| Crystal | Space group | Method | Valence-band spin splitting Δv [meV] |
|---|---|---|---|
| AgBiF6Sr | P42nm | ML-r2SCAN with spin–orbit coupling | 10.81 |
| GePa2Pb2Rb4Se11 | Cm | ML-r2SCAN with spin–orbit coupling | 16.84 |
| C12H17NSCa | P-1 | ML-r2SCAN with spin–orbit coupling | 0.00 |
| Na3Ag2I5 | P-1 | ML-r2SCAN with spin–orbit coupling | 0.00 |
| ScMoN3 | P21/m | ML-r2SCAN with spin–orbit coupling | 0.00 |
| O5SbV | Cm | ML-r2SCAN with spin–orbit coupling | 0.03 |
| Al2AtBrSe2 | Cm | ML-r2SCAN with spin–orbit coupling | 0.81 |
| Al27As25N2 | P1 | ML-r2SCAN with spin–orbit coupling | 0.00 |
| Ga2S3 | I41md | ML-r2SCAN with spin–orbit coupling | 0.03 |
| O9PV3 | P-31c | ML-r2SCAN with spin–orbit coupling | 0.00 |
| Br6CsRbSeTe | P21/m | ML-r2SCAN with spin–orbit coupling | 0.00 |
| In2P4Sr3 | Pnnm | ML-r2SCAN with spin–orbit coupling | 0.00 |